Values estimated by a neural network for known or invented materials (not first-principles results)

Compound & Functional & Remark & Result \\
\hline
InGaAs (43.75% In)/InGaAs (25% In) heterostructure on a (001) InP substrate & ML-HSE06+SOC & this method failed a lab check & conduction-band offset (second layer minus the first layer) 0.04 eV \\
amorphous Ge$_{30}$S$_{59}$Sb$_{11}$ & ML-HSE06 & a learned potential made the glass & estimated bandgap without tail states 2.52 eV \\